Surrogate-model predictions

We ran ML-r2SCAN meta-GGA on Sb diffusing interstitially in AsB (space group F4̄3m) (zinc-blende, q = +3) and found that its migration barrier is 2.73 eV.

When Se on O's site next to interstitial Cu in β-Ga2O3 (space group C2/m) is calculated with surrogate HSE06 hybrid DFT (remark: shallow levels aren't counted), the (+6/+4) level relative to the valence band maximum is 0.26 eV.

We ran ML-predicted r2SCAN meta-GGA on vacancy-mediated Cu diffusion on the Si sublattice in CSi (space group P6₃mc) (4H, q = -2) and found that its migration barrier is 3.15 eV.

When vacancy-mediated Ga diffusion on the Ge sublattice in GeO₂ (space group P4₂/mnm) (rutile, q = -5) is calculated with ML-predicted HSE06 hybrid DFT, the migration barrier is 2.52 eV.